Machine-learning estimates, not calculations

## monoclinic HfO2, single F atom replacing O immediately neighbouring Ni at an interstitial site
estimated HSE06 results
binding energy (positive if they attract) (F_O(+1) + Ni_i(-2) → F_O–Ni_i(-1)): 1.02 eV